Values estimated by a neural network for materials that may not exist (not first-principles results)

At the ML-r2SCAN+U level, CrCo2O5 (space group Cmcm, no. 63) shows an average electron effective mass of 6.0 m_0. According to ML-r2SCAN, Mg2CuO2I2 (space group I4/mmm) has an average electron effective mass of 1.43 m_0. At the ML-r2SCAN+rVV10 level, ordered GaSb0.25As0.25P0.5 (space group Pmn21, no. 31) shows an average electron effective mass of 0.189 m_0. At the ML-r2SCAN level, AgScSe2O6 (space group Pnma, no. 62) shows an average electron effective mass of 2.07 m_0.